K₂La₂SnSe₆ (space group C2/m)
functional: ML-r²SCAN+rVV10
hole eff. mass: 1.55 m_e

TiCu2Al on H-terminated diamond(111)
functional: ML-r²SCAN
interfacial energy: 0.76 J/m^2

ZnCuGa2 (space group Cmcm), Ga and Cu on each other's sites, charge: 0
functional: ML-r²SCAN
swap energy ΔE_swap for two nearby atoms: 0.53 eV

MgPd₅Al (space group P-6m2), (Al_Pd + Pd_Al) defect complex, charge: 0
functional: ML-r²SCAN
swap energy ΔE_swap for two nearby atoms: 0.85 eV

1L-MoSSe (S side down) contacted by NbS₂
functional: ML-r²SCAN+rVV10
rigid work of separation: 0.34 J/m^2

Cr₄C₃N (space group Pm-3m)
functional: ML-r²SCAN
predicted band-gap energy: 0.00 eV

Hf₃Mg₂Ti₆N₄ (space group P4/mbm)
functional: ML-r²SCAN
predicted band-gap energy: 0.00 eV

SrHf₂O₅ (space group P2₁/c)
functional: ML-r²SCAN
m_e*: 1.35 m_e

CuAuSe(11-1) surface (space group C2/m)
functional: ML-r²SCAN
DFT-r2SCAN adsorption energy of atomic oxygen: 2.17 eV

Y₂PtSi₃ (space group P6/mmm)
functional: ML-r²SCAN
predicted band-gap energy: 0.00 eV

Ba₃Nb₂O₈ (01-12)/BiOCl (001) junction
functional: ML-r²SCAN+rVV10 with HSE06 band edges
valence band offset ΔE_v (positive if lower in the substrate): 0.96 eV

SmRu₂Si₂ (space group I4/mmm)
functional: ML-r²SCAN
bulk elastic modulus: 152 GPa

glassy Y₀.₈₉Ga₀.₀₇Zr₀.₀₄O₁.₅₂
functional: ML-r²SCAN+rVV10
remark: a learned potential made the glass
gravimetric density: 5.13 g/cm3

ordered Ta₀.₅Nb₀.₅Pt (space group Cmmm)
functional: ML-r²SCAN
elastic shear modulus: 126 GPa

Cs₄FeW₃O₁₂ (space group Cc)
functional: ML-r²SCAN+U
bulk elastic modulus: 26.5 GPa

Na₆ZnPbSi₂S₂Se₈ (space group C2)
functional: ML-HSE06
predicted band-gap energy: 1.92 eV